Calculated results with some random noise added

- monoclinic ZrO2 (P21/c), nearest-neighbour pair of a single La atom replacing Zr and a single Cl atom replacing O: approximate HSE06 energy released by the reaction Cl_O(0) + La_Zr(-1) → Cl_O–La_Zr(-1) 0.54 eV
- monoclinic HfO2, single Hf vacancy as a nearest neighbour of Ti substituting for Hf: approximate HSE06 (remark: Ti_Hf–v_Hf(-4) may not be converged; some electrons of Ti_Hf–v_Hf(-5) may be the host's own; Ti_Hf–v_Hf(-5) may not be converged; Ti_Hf–v_Hf can rearrange into a lower defect) E(-4/-5) − E_VBM 5.59 eV
- Si-I, single Si interstitial with substitutional Sb on the Si site as its nearest neighbour: approximate HSE06 (remark: Sb_Si–Si_i(+1) is lower with its parts further apart) E_C − ε(+1/0) 0.12 eV
- alpha-Al2O3 (R-3c), nearest-neighbour pair of the Al vacancy and Ge occupying one Al site: approximate HSE06 (remark: Ge_Al–v_Al(-4) may not be converged; Ge_Al–v_Al can rearrange into a lower defect) thermodynamic -2/-4 level above the valence band 6.84 eV
- β-Ga2O3, O vacancy beside a Mg atom occupying a Ga site: approximate HSE06 binding energy with pair and constituents neutral 1.88 eV
- 4H-SiC (P63mc), Si substituting for C with the B_C substitutional defect as its nearest neighbour: approximate HSE06 association energy for B_C(0) + Si_C(0) → B_C–Si_C(0) 1.18 eV
- wurtzite GaN, nearest-neighbour configuration of Sc occupying one Ga site and Fe occupying one Ga site: approximate HSE06 complex binding energy for total charge 0 0.47 eV
- α-quartz SiO2, nearest-neighbour pair of substitutional Ge on the Si site and one H atom in an interstitial position: approximate HSE06 +1/-1 level, VBM-referenced 5.02 eV
- HfSiO4 (I41/amd), migration of interstitial manganese, zircon-type, charge +3, unpaired electrons: 4: approximate HSE06 kinetic barrier to long-range diffusion (along [0 0 1]) 1.12 eV
- α-quartz GeO2 (P3121), P on Ge's site next to Y on Ge's site: approximate HSE06 (remark: the host may rearrange around P_Ge–Y_Ge(+2)) ε(+2/+1) above the valence band maximum 0.47 eV
- wurtzite AlN, V_Al vacancy: approximate HSE06 (remark: v_Al can rearrange into a lower defect) -2/-3 level relative to the VBM 3.05 eV